compound	symmetry	theory	remark	result
Ni2MgSi4O12	P1	ML-r²SCAN+U	-	shear modulus μ 48.5 GPa
GaAl2Se3	P-31m	ML-r²SCAN+rVV10	-	m_h 0.59 m₀
Tb3SiAs2Rh	Pnnm	ML-r²SCAN+rVV10	-	formation energy -1.35 eV/atom
ZnTe/In0.1875Al0.8125As0.125Sb0.875 on GaSb(001)	-	ML-HSE06 with spin–orbit coupling	this method failed a lab check	valence-band offset (ZnTe minus In0.1875Al0.8125As0.125Sb0.875) -0.39 eV